Machine-learning estimates, not calculations

Ga replacing Hf neighboring Fe replacing Si in HfSiO$_4$ (hafnium orthosilicate) [No. 141] was studied in surrogate HSE06 (remark: shallow levels aren't counted), where its transition level below conduction band (-1/-2) equals 5.02 eV. N in an interstitial position neighboring N in an interstitial position in cubic yttrium(III) oxide was studied in ML-estimated HSE06 (remark: shallow levels aren't counted), where its transition level below conduction band (-3/-4) equals 0.98 eV. Within ML-predicted HSE06, Fe on Al's site next to Zn on Al's site in alpha-Al2O3 [R-3c] (remark: shallow levels aren't counted) is found to have a transition level below conduction band (-1/-2) of 3.33 eV. Within ML-HSE06, La on Ga's site next to N on O's site in beta-Ga2O3 [C2/m] (remark: shallow levels aren't counted) is found to have a transition level below conduction band (+2/+1) of 2.97 eV.